Surrogate-model predictions

* β-gallium oxide in #12, titanium-titanium pair (Ti_{Ga}–Ti_{Ga}): ML-estimated HSE binding energy (positive if they attract) (Ti_Ga(+1) + Ti_Ga(+1) → Ti_Ga–Ti_Ga(+2)) -0.31 eV